Rough figures, taken from calculations and perturbed at random.

Approximate DFT (r2SCAN) puts the interfacial segregation energy relative to bulk In0.5Ga0.5As for the chlorine interstitial at the interface between In0.5Ga0.5As and the InP(001) substrate (1.43×10¹⁴ per cm²) (remark: a nearly equal site gives another shift) at 0.2 eV.
For a system consisting of interfacial B occupying Ga or In lattice sites in the In0.5Ga0.5P/GaAs(001) heterostructure (1.56×10¹⁴ per cm²), the approximate DFT (r2SCAN) interfacial segregation energy relative to bulk GaAs is -0.1 eV.
Within approximate DFT (r2SCAN), the interface segregation energy E_seg with respect to bulk Si for Te in place of Ge or Si at the interface of Si0.75Ge0.25 on Si(110) (1.19×10¹⁴ per cm²) (remark: the alloy is an ordered stand-in) comes to 0.0 eV.
Evaluating the interfacial segregation energy relative to bulk Si0.75Ge0.25 for Pb_Ge or Pb_Si at the interface between Si and the Si0.75Ge0.25(001) substrate (1.66×10¹⁴ per cm²) (remark: the alloy is an ordered stand-in) with approximate hybrid DFT (HSE06) gives 0.01 eV.
For Al in place of Ga or In at the interface of In0.25Ga0.75As on GaAs(001) (1.56×10¹⁴ per cm²), the interfacial segregation energy relative to bulk GaAs at the approximate DFT (r2SCAN) level of theory is 0.0 eV.
Property: interface segregation energy E_seg with respect to bulk Ge; system: Mg in place of Ge or Si at the interface of Ge on Si(110) (1.59×10¹⁴ per cm²); approximate hybrid DFT (HSE06) value: about 0.00 eV.
Q: What is the approximate DFT (r2SCAN) interfacial segregation energy relative to bulk InP for interfacial Al occupying Ga or In lattice sites in the In0.5Ga0.5As/InP(001) heterostructure (1.43×10¹⁴ per cm²)? A: about -0.01 eV.
